# Neural-network predictions

ML-r²SCAN+rVV10 with HSE06 band edges run on MgHgCd2S4 [I-42m], Eu_Hg (remark: further charges may be stable) finished: trap level Et − Ev (+/0) = 0.79 eV
an ML model of the study of adsorption in HSE06 (starting from r²SCAN's structures) run on ZrMgN [P21/m], (201) surface finished: HSE06 adsorption energy of H = -1.04 eV